Neural-network predictions (not first-principles results).

crystal	space group	case	method	remark	result
BaMnCl4	I41/amd	-	ML-HSE06	-	estimated electronic band gap 5.74 eV
junction between Ga0.4375Al0.5625P and Ga0.5625In0.4375P on GaAs(001)	-	-	ML-HSE06 with spin–orbit coupling	this method failed a lab check	band offset CBM(In0.4375Ga0.5625P) − CBM(Al0.5625Ga0.4375P) 0.31 eV
Ca2GaPN4	P21	-	ML-GW (G₀W₀@r2SCAN)	-	estimated electronic band gap 4.55 eV
Sr3BSbN2	Pm-3m	(110)-oriented surface, from the bulk band edges	ML-r2SCAN+rVV10	-	IP 2.21 eV
Zn4CoAu3	I4mm	-	ML-r2SCAN	-	bulk modulus 132 GPa
Cs2Fe2Cu4Cl2O13	P4/ncc	(100) surface, from the bulk band edges	ML-r2SCAN	-	IP 5.68 eV
Ba7B6TeS17	R3c	-	ML-r2SCAN+rVV10	-	average electron effective mass 5.1 mₑ
Si/Si0.8125Ge0.1875 on GaAs(110)	-	-	ML-HSE06 with spin–orbit coupling	this method failed a lab check	band offset CBM(Si0.8125Ge0.1875) − CBM(Si) 0.11 eV
YPt2 on GaAs(110)	-	-	ML-r2SCAN with HSE06 band edges	this method failed a lab check	electron injection barrier 0.57 eV
Na3Lu2PSe6S	P21/c	-	an ML model of an optimally tuned hybrid with spin-orbit coupling	-	estimated electronic band gap 2.60 eV
AlGaN2(000-1)–Ti3Pd5 interface	-	-	ML-r2SCAN	-	interfacial energy 0.74 J/m²
a-Sc0.9La0.1O1.5/Si gate stack	-	-	ML-r2SCAN with hybrid band edges	a learned potential made the glass; this method failed a lab check	electron tunneling barrier 1.62 eV
diamond(110)–La2Ni3 interface	-	-	ML-r2SCAN	-	interfacial energy 3.38 J/m²
a-Ge0.09P0.8S0.11	-	-	ML-r2SCAN+rVV10	a learned potential made the glass	formation energy E_f 0.01 eV/atom
ZnSe(110)–Ti3AlC2 interface	-	-	ML-r2SCAN with HSE06 band edges	this method failed a lab check	electron injection barrier 0.52 eV
Mo	Im-3m	dilute Rh solute	ML-r2SCAN	-	ΔH_sol (elemental solute reference) 0.60 eV